Approximate values from a learned model (not simulated directly)

At the ML-r2SCAN level, Be2Pt2MgLi [P-3m1] shows a bulk modulus B of 119 GPa. At the ML-r2SCAN level, Mo/Ga site exchange in MoGa [Fd-3m] (charge: 0) shows a site-exchange energy for two neighboring atoms of 1.94 eV.